double perovskite Lu2CoMnO6 by ML-r²SCAN+U → hole mass 2.82 m_e
BaPd2Ge2 in I4/mmm, (114) surface by ML-r2SCAN → surface energy 0.78 J/m²
LiScAlGe2 in P3m1 by ML-r2SCAN → formation energy -0.47 eV per atom
Sc2MgZrO in P4/mmm, neutral missing O atom (V_{O}), O-rich by ML-r2SCAN → formation energy 6.89 eV
lithium zinc thiophosphate in P21/c, antisite Li on the Zn sublattice (Li_{Zn}), in the growth that favours it most by ML-r²SCAN with HSE06 band edges (remark: further charges may be stable) → formation energy with Fermi level in mid gap -0.10 eV
AgMgIn5 in P4/mmm by ML-r2SCAN → formation energy -0.02 eV per atom
junction between InGaN (In fraction 0.1875) and InAlN (In fraction 0.0625) (substrate: Al0.75Ga0.25N(0001)) by ML-HSE06 + spin-orbit coupling (remark: this method failed a lab check) → electron barrier from the first layer into the second 1.54 eV
Ba impurity in Al at T = 650 K by ML-r2SCAN → free energy of segregation to grain boundaries -2.23 eV